Note: every value here is a machine-learned estimate of the named method's result; none was calculated or measured. Some random noise has been added.

With ML-estimated r2SCAN+rVV10, the relaxed work of adhesion for Nb(110) bonded to anti-rutile-type Ti2N(111) with 7.8e14 atoms/cm² of Zr in between (remark: this method has passed no lab check, and failed one on pairs that react) is about 2.79 J/m².
ML-estimated r2SCAN+rVV10 separation energy per unit area (after relaxation, impurity kept on the side that minimizes the energy) for the interface between Al(001) and aluminium diboride-type MgB2(10-11) containing F at 0.88 monolayer coverage (remark: this method has passed no lab check, and failed one on pairs that react): 1.0 J/m2.
Applied to a film of Cr(110) on Ti-ended Ti5Si3(0001) (Mn5Si3 structure) with 0.14 ML of N at the interface (remark: this method has passed no lab check, and failed one on pairs that react), ML-estimated r2SCAN+rVV10 gives the work of separation (relaxed, with the impurity staying on whichever surface gives the lower energy) as 2.6 J/m2.
Entry for the W(110)-on-tugarinovite-type WO2(111) interface carrying 12.8 atoms/nm² of P (remark: not checked against measurements): ML-estimated r2SCAN relaxed work of separation = 0.5 J/m2.
